Surrogate-model predictions

Task: estimate the ML-HSE06 result for one Ca atom in place of a host Ga atom and C at an interstitial site side by side in zinc-blende GaP (F-43m).
Answer: binding energy when E_F lies at mid-gap 0.48 eV

Q: What does surrogate HSE06 give for the nearest-neighbour pair of Se occupying one Si site and Si substituting for C in 4H-SiC?
A: The energy lowering upon pairing, Se_Si(+2) + Si_C(0) → Se_Si–Si_C(+2) is 0.98 eV.

Q: What does ML-predicted HSE06 give for Y on Ga's site next to interstitial O in crystalline InGaZnO4, with Ga and Zn ordered in rows?
A: The binding energy (positive if they attract) (Y_Ga(0) + O_i(+1) → Y_Ga–O_i(+1)) is 0.35 eV.

Task: estimate the ML-HSE06 result for In on Al's site next to Zr on Al's site in α-Al2O3 (R-3c).
Answer: binding energy, neutral complex from neutral partners 0.21 eV

Q: What does ML-HSE06 give for the 1NN complex of one Ag atom in place of a host Zn atom with the Ga-on-Zn substitution in zinc-blende ZnS (F-43m) (remark: shallow levels aren't counted)?
A: The +1/0 charge-state transition energy above the VBM is 0.25 eV.

Task: estimate the ML-HSE06 result for a nearest-neighbor pair of interstitial hydrogen and titanium in place of one aluminum atom in wurtzite AlN.
Answer: energy gain upon Ti_Al(0) + H_i(-1) → Ti_Al–H_i(-1) 0.64 eV

Q: What does ML-estimated HSE06 give for a Hf_Ga substitution next to tungsten replacing a gallium atom in wurtzite GaN?
A: The binding energy (positive if they attract) (Hf_Ga(+1) + W_Ga(0) + e⁻ → Hf_Ga–W_Ga(0)) is 0.41 eV.

Q: What does ML-estimated HSE06 give for the nearest-neighbour configuration of the In vacancy and O on the P sublattice in zinc-blende InP (F-43m) (remark: shallow levels aren't counted)?
A: The ε(0/-1) above the valence band maximum is 0.43 eV.

Task: estimate the ML-HSE06 result for Be substituting for Hf next to a Co interstitial in monoclinic HfO2 (remark: shallow levels aren't counted).
Answer: transition level below conduction band (0/-1) 2.22 eV

Task: estimate the ML-predicted DFT-HSE06 result for Ag on Si's site next to interstitial vanadium (V, which isn't a vacancy) in diamond cubic Si (Fd-3m) (remark: shallow levels aren't counted).
Answer: (0/−) CTL above the VBM 0.92 eV

Q: What does estimated HSE06 give for a lanthanum atom occupying a gallium site paired with a lutetium atom occupying a gallium site in zinc-blende GaSb (F-43m)?
A: The binding energy for La_Ga(0) + Lu_Ga(0) → La_Ga–Lu_Ga(0) is -0.04 eV.

Task: estimate the estimated HSE06 result for the C_N-F_N complex in bulk hexagonal BN.
Answer: binding energy associated with C_N(-1) + F_N(+2) → C_N–F_N(+1) 2.88 eV